These calculated values have been blurred a little, so none is exact.

For Al on B's site next to a vacancy of N in h-BN (P63/mmc), the association energy for neutral defects (energy released on pairing) at the approximate HSE06 hybrid DFT level of theory is about 3.33 eV.
With approximate HSE06 + spin-orbit coupling, the VBM of In$_{0.3125}$Ga$_{0.6875}$P relative to Al$_{0.8125}$Ga$_{0.1875}$As$_{0.875}$P$_{0.125}$ for the In$_{0.3125}$Ga$_{0.6875}$P/Al$_{0.8125}$Ga$_{0.1875}$As$_{0.875}$P$_{0.125}$ heterojunction, strained to GaAs (110) is 0.1 eV.
This section concerns Te_Ge or Te_Si at the Si$_{0.5}$Ge$_{0.5}$/Si(001) interface (1.69×10¹⁴ per cm²) (remark: the alloy is an ordered stand-in), whose dopant energy on the Si lattice site in the third Si atomic layer from the interface, relative to the primary interface site in approximate HSE06 hybrid DFT is 0.1 eV.
What does approximate r2SCAN meta-GGA give for the segregation energy from bulk Si$_{0.75}$Ge$_{0.25}$ of the Si/Si$_{0.75}$Ge$_{0.25}$(001) heterostructure with Se replacing an interfacial Ge or Si atom (1.66×10¹⁴ per cm²) (remark: the alloy is an ordered stand-in)? about 0.04 eV.
The approximate r2SCAN+rVV10 with HSE06 band edges value of the barrier height Φ$_{Bn}$ for Co(0001) on NaCl(110) (rock salt structure) is about 2.4 eV.
